CdS(11-20) (P63mc) contacted by YP(100) (Fm-3m)
functional: ML-r2SCAN+rVV10 with HSE06 band edges
remark: this method failed a lab check
Schottky barrier Φn: 0.51 eV

cubic tin nitride (Sn3N4) (space group Fd-3m), Sb-on-Sn substitution (Sb_Sn)
functional: ML-r2SCAN with HSE06 band edges
remark: further charges may be stable
charge-state transition level (+1/0) referenced to the VBM: 1.59 eV

HfO2(11-1) (P21/c)/NaErS2(10-14) (R-3m)
functional: ML-r2SCAN+rVV10 with HSE06 band edges
remark: 4f levels left out
valence band offset of HfO2 with respect to NaErS2: -1.85 eV

ZrGa2 in contact with H-terminated diamond(001)
functional: ML-r2SCAN with HSE06 band edges
remark: this method failed a lab check
Schottky barrier Φn: 4.82 eV

largely disordered Al3Mg/a-HfO2 gate stack, with 7 interfacial O atoms per nm²
functional: ML-r2SCAN
remark: a learned potential made the glass
unrelaxed W_sep: 3.54 J m⁻²

monoclinic GdInGe2O7 (space group C2)
functional: ML-r2SCAN
average electron effective mass: 0.37 m0

K2OP2 (space group Cmcm)
functional: ML-r2SCAN+rVV10
B0: 21.8 GPa

trigonal AlSiSe3 (space group P-31m), F-on-Se substitution (F_Se)
functional: ML-HSE06
remark: further charges may be stable
charge-state transition level (+1/0) referenced to the VBM: 1.48 eV